Surrogate-model predictions

With surrogate HSE06, we obtain for the Sc_Al-Y_Al pair in wurtzite AlN [P63mc] an association energy for Sc_Al(0) + Y_Al(+1) → Sc_Al–Y_Al(+1) of 0 eV.